Approximate values: calculated results with some random noise added.

With the approximate HSE06 with spin–orbit coupling functional, the hole barrier from the first layer into the second for the interface of MgTe with Cd0.4375Mg0.5625Te (substrate: Cd0.125Mg0.875Te(110)) works out to -0.38 eV.
Using approximate HSE06 with spin–orbit coupling, we find that the hole barrier from the first layer into the second for Si0.6875Ge0.3125/Si0.375Ge0.5Sn0.125 on Si0.25Ge0.75(001) is -0.43 eV.
Within approximate HSE06 with spin–orbit coupling, the hole barrier from the first layer into the second for InAs0.375P0.625/InAs on GaSb(001) comes to -0.10 eV.
For the interface of AgNbO3 with Ba0.5Ca0.5TiO3 (substrate: SrTiO3(001)), approximate dielectric-dependent hybrid with spin–orbit coupling gives the hole barrier from the first layer into the second as about 0.73 eV.
For the hole barrier from the first layer into the second for the interface of GaAs with Al0.75Ga0.25As (substrate: GaAs(110)), the approximate HSE06 with spin–orbit coupling value is 0.4 eV.
For the hole barrier from the first layer into the second of BaSn0.5Ti0.5O3/Y0.5Bi0.5ScO3 on Y0.5Bi0.5ScO3(001), approximate dielectric-dependent hybrid with spin–orbit coupling yields about -1.37 eV.
Within approximate HSE06 with spin–orbit coupling, the hole barrier from the first layer into the second for the interface of In0.875Ga0.125As0.8125P0.1875 with In0.1875Ga0.8125As0.1875Sb0.8125 (substrate: GaSb(001)) comes to about -0.68 eV.
Turning to KNbO3/LaAl0.5Y0.5O3 on SrTiO3(001), the approximate dielectric-dependent hybrid with spin–orbit coupling hole barrier from the first layer into the second amounts to about 0.23 eV.
